Wherever a method is named below, the value is a machine-learned estimate of what it would give, not a calculation or measurement. Some random noise has been added.

The bulk-to-interface transfer energy (dopant energy at the best interface site minus that in the semiconductor) that estimated r2SCAN assigns to the TaC (rock salt)/Ge(001) interface with bismuth at a site normally held by Ge (remark: an idealized interface) is about -1.1 eV.
[estimated r2SCAN] The interfacial dopant segregation energy for the Ca5Ge3 (relaxed from COD 1525750)/Ge(001) interface with one manganese atom in an interstitial position (remark: an idealized interface) is -1.59 eV.
The bulk-to-interface segregation energy that estimated r2SCAN assigns to a-Y0.9Hf0.1O1.55 on SiGe3(001) with a substitutional indium atom at the interface (remark: an idealized interface; a learned potential made the glass) is -0.2 eV.
Evaluating the dopant segregation energy for a single boron interstitial at the junction of IrO2 and Si(111) (remark: an idealized interface) with estimated r2SCAN gives about -3.0 eV.
Note on substitutional antimony on the Si site at the interface of Si(110) with an overlayer of Hf (remark: an idealized interface): interfacial segregation energy with estimated r2SCAN is -0.92 eV.
For boron on the Si sublattice in the interfacial region of Ti3Cu4/Si(110) (remark: an idealized interface), the estimated r2SCAN best-site segregation energy is -1.6 eV.
Applied to an interface between Y (hcp) and Si(111) containing a substitutional carbon atom (remark: an idealized interface), estimated r2SCAN gives the interface segregation energy (lowest-energy interface site minus semiconductor bulk site) as -0.2 eV.
As for the Pt3Ga (relaxed from COD 1523390)/Si(001) heterointerface hosting the titanium interstitial (remark: an idealized interface), the bulk-to-interface transfer energy (dopant energy at the best interface site minus that in the semiconductor) with estimated r2SCAN comes out at -2.2 eV.
With the estimated r2SCAN functional, the dopant segregation energy (best interface site relative to the semiconductor interior, negative if the interface is preferred) for one copper atom in an interstitial position at the plane of contact between Pb and SiGe(001) (remark: an idealized interface) works out to -1.3 eV.
We report the estimated r2SCAN interface segregation energy (referenced to the dopant inside the semiconductor, negative if the best interface site attracts it) for substitutional zinc located at the Si(001)/a-Al0.6Nd0.4O1.5 boundary (remark: an idealized interface; a learned potential made the glass) as about 0.14 eV.
The estimated r2SCAN result for the interfacial dopant segregation energy of boron occupying one Ge site at the buried interface of Ni3Ge (Cu3Au type)-covered Ge(110) (remark: an idealized interface) is -0.4 eV.
The estimated r2SCAN prediction for the segregation energy (minimum dopant energy over interface sites minus its energy within the semiconductor) of the ruthenium interstitial at the interface between Pt (fcc) and Ge(001) (remark: an idealized interface) is -1.88 eV.
